Surrogate-model predictions

ML-predicted r2SCAN+rVV10 gives CdSb-type ZnAs(100) with a tetragonal Fe2B(001) overlayer (remark: this method failed a lab check: work of separation) a work of separation of 2.58 J m-2.

ML-predicted r2SCAN+rVV10 gives rhombohedral RbSmO2(10-14) with a tetragonal Cu2ZnGeS4(001) overlayer a work of separation of 0.87 J m-2.

ML-predicted r2SCAN+rVV10 predicts that Fm-3m VN(100) on Pnnm PtGe2(110) has a work of separation of 1.17 J m-2.

ML-predicted r2SCAN+rVV10 gives hexagonal MnTe(0001) with a hexagonal Mg(0001) overlayer (remark: this method failed a lab check: work of separation) a work of separation of 0.72 J m-2.

ML-predicted r2SCAN+rVV10 predicts that monoclinic ZrSe3(001) with an orthorhombic ScGe2(010) overlayer (remark: this method failed a lab check: work of separation) has a work of separation of 1.85 J m-2.

ML-predicted r2SCAN+rVV10 gives hexagonal GaN(10-10) with a trigonal Ti3O(10-10) overlayer (remark: this method failed a lab check: work of separation) a work of separation of 3.19 J m-2.

ML-predicted r2SCAN+rVV10 predicts that monoclinic TaSe3(001) with a tetragonal Mo5Si3(101) overlayer has a work of separation of 1.9 J m-2.

ML-predicted r2SCAN+rVV10 predicts that Cmcm BaPd(010) on P-3m1 SrMg2Bi2(10-11) (remark: this method failed a lab check: work of separation) has a work of separation of 0.8 J m-2.

ML-predicted r2SCAN+rVV10 gives P63/mmc MoS2(0001) on R-3m Sb2Te3(0001) a work of separation of 0.27 J m-2.

ML-predicted r2SCAN+rVV10 predicts that orthorhombic Pb2OClF(010) with a tetragonal SrHCl(001) overlayer has a work of separation of 0.33 J m-2.

ML-predicted r2SCAN+rVV10 predicts that R-3m AgInO2(01-12) on Pnnm FeP2(010) has a work of separation of 1.59 J m-2.

ML-predicted r2SCAN+rVV10 predicts that fluorite CaF2(111) with a cubic Mo3Si(111) overlayer (remark: this method failed a lab check: work of separation) has a work of separation of 1.28 J m-2.

ML-predicted r2SCAN+rVV10 gives monoclinic As2Te3(001) with a rhombohedral Ti2O3(01-12) overlayer (remark: this method failed a lab check: work of separation) a work of separation of 0.77 J m-2.

ML-predicted r2SCAN+rVV10 gives PbFCl-type CaHBr(001) with a tetragonal TiGa3(001) overlayer (remark: this method failed a lab check: work of separation) a work of separation of 0.73 J m-2.

ML-predicted r2SCAN+rVV10 gives cubic NiMnSb(110) with a fcc Pt(111) overlayer a work of separation of 3.64 J m-2.

ML-predicted r2SCAN+rVV10 gives hexagonal Zr(0001) with a hexagonal NiAs(10-11) overlayer a work of separation of 3.97 J m-2.

ML-predicted r2SCAN+rVV10 predicts that rhombohedral Ti5Al2C3(0001) with an orthorhombic PdSi(111) overlayer has a work of separation of 4.42 J m-2.

ML-predicted r2SCAN+rVV10 gives cubic CuBr(100) with a cubic Rb2S(110) overlayer a work of separation of 0.67 J m-2.

ML-predicted r2SCAN+rVV10 predicts that rhombohedral KDyS2(10-14) with a cubic NiAl(110) overlayer (remark: this method failed a lab check: work of separation) has a work of separation of 0.94 J m-2.

ML-predicted r2SCAN+rVV10 predicts that cubic FeCo(110) with a hexagonal NiAs(10-10) overlayer has a work of separation of 2.8 J m-2.

ML-predicted r2SCAN+rVV10 predicts that P-6m2 TaN(10-10) on Pm-3m NdCd(111) has a work of separation of 2.02 J m-2.

ML-predicted r2SCAN+rVV10 gives orthorhombic NiSi(011) with a hexagonal WC(11-20) overlayer a work of separation of 4.35 J m-2.

ML-predicted r2SCAN+rVV10 predicts that hexagonal Re(10-10) with a cubic ZrC(100) overlayer has a work of separation of 3.6 J m-2.

ML-predicted r2SCAN+rVV10 predicts that cubic Ge(110) with a monoclinic ZrTe3(001) overlayer (remark: this method failed a lab check: work of separation) has a work of separation of 0.61 J m-2.

ML-predicted r2SCAN+rVV10 predicts that β-W(100) with a cubic Fe(110) overlayer has a work of separation of 5.36 J m-2.

ML-predicted r2SCAN+rVV10 predicts that P21/c Co2Al9(001) on Pm-3m TiRe(100) has a work of separation of 5.35 J m-2.

ML-predicted r2SCAN+rVV10 predicts that L10 NbIr(110) with a hexagonal AlB2(0001) overlayer has a work of separation of 5.02 J m-2.

ML-predicted r2SCAN+rVV10 predicts that I4/mcm Ta2B(001) on Fm-3m NaCl(100) (remark: this method failed a lab check: work of separation) has a work of separation of 0.42 J m-2.

ML-predicted r2SCAN+rVV10 predicts that R-3 Ba2BiSbO6(10-14) on F-43m ScPtSb(110) has a work of separation of 1.89 J m-2.

ML-predicted r2SCAN+rVV10 gives antiperovskite K3AuO(110) with an orthorhombic Ru2Si(010) overlayer (remark: this method failed a lab check: work of separation) a work of separation of 0.71 J m-2.

ML-predicted r2SCAN+rVV10 gives tetragonal Sn(101) with a cubic TaN(100) overlayer a work of separation of 1.43 J m-2.

ML-predicted r2SCAN+rVV10 gives cubic RbCl(100) with a tetragonal V5Si3(100) overlayer (remark: this method failed a lab check: work of separation) a work of separation of 0.75 J m-2.